Machine-learning estimates, not calculations

{"formula": "HfSiO4", "sg": "I41/amd", "case": "W on Si's site next to interstitial F", "xc": "ML-HSE06 hybrid DFT", "binding energy (positive if they attract) (W_Si(-2) + F_i(-1) → W_Si–F_i(-3)) [eV]": -0.1}